Machine-learning estimates, not calculations

Calculations on Re at the Al position next to an Al vacancy defect (Re_Al–Vac_Al) in theta-Al2O3 with ML-predicted HSE06 yield a binding energy (positive if they attract) (Re_Al(0) + v_Al(-3) → Re_Al–v_Al(-3)) of 0.29 eV.